Approximate values from a learned model

Task: estimate the ML-HSE06 result for K3BiH7 (space group Cm, No. 8).
Answer: estimated band gap 2.33 eV

Task: estimate the ML-HSE06 result for Ta18H12FBaO3 (space group P-1, No. 2).
Answer: estimated band gap 0.00 eV

Q: What does ML-HSE06 give for K2CuPtCl6 (space group I4/mmm, No. 139)?
A: The estimated band gap is 1.46 eV.

Task: estimate the ML-HSE06 result for InGe3O3Pa3 (space group P-31m, No. 162).
Answer: estimated band gap 0.00 eV

Q: What does ML-HSE06 give for ordered IrCd0.5Zn0.5 (space group Fm-3m, No. 225)?
A: The estimated band gap is 0.00 eV.

Q: What does ML-HSEsol give for SrCd16Zn15Te32 (space group P-42m, No. 111)?
A: The estimated band gap is 1.75 eV.

Q: What does ML-GW (G₀W₀@r²SCAN) give for RbTiI3 (space group P42/mmc, No. 131)?
A: The estimated band gap is 2.17 eV.

Task: estimate the ML-HSE06 result for Ba12TiO8(O2)6 (space group P-4, No. 81).
Answer: estimated band gap 3.49 eV

Q: What does ML-HSE06 give for Lu2Zr4Ta3Al3 (space group P1)?
A: The estimated band gap is 0.00 eV.

Q: What does ML-GW (G₀W₀@r²SCAN) give for Mg5Zn2Sn2O11 (space group R3, No. 146)?
A: The estimated band gap is 5.09 eV.

Task: estimate the ML-DD-RSH-CAM with spin-orbit coupling result for Al2O(TeO3)2 (space group P-3m1, No. 164).
Answer: estimated band gap 6.06 eV

Q: What does ML-DD-r²SCANH with spin-orbit coupling give for Sn3N4 (space group Fd-3m, No. 227)?
A: The estimated band gap is 1.77 eV.